ML estimates for possibly hypothetical materials.

compound & symmetry & functional & states at Fermi level [per eV per atom] \\
\hline
Cu2NiAlS4 & I-42m & ML-DFT-r2SCAN & 0.301 \\
NaIr$_2$Ge$_2$ & I4/mmm, No. 139 & ML-DFT-r2SCAN & 0.327 \\